Estimates, from a fitted model

# ML-estimated hardness [GPa]; ML-estimated bulk modulus K [GPa]; ML-estimated formation enthalpy per atom [eV atom⁻¹]; ML-estimated modulus of elasticity [gigapascals]; ML-estimated Debye temperature [kelvins]
PmY intermetallic 0.52, 37.9, -0.06, 49, 180
Ni0.4Ti0.08Cr0.12Fe0.4 intermetallic 3.05, 167, -0.11, 200, 440
CeNi2Pt2 intermetallic 4.22, 157, -0.63, 170, 260
beryllium arsenide BeAs 6.7, 87, -0.25, 160, 480
Rb3AsO3 1.21, 25.5, -1.78, 29, 200
tantalum tungsten boride Ta0.08W0.92B 31.6, 361, -0.41, 533, 550
CaSiAs2 5.3, 55, -0.69, 62, 270
Cd3S2Cl2 0.75, 42.3, -0.99, 41, 200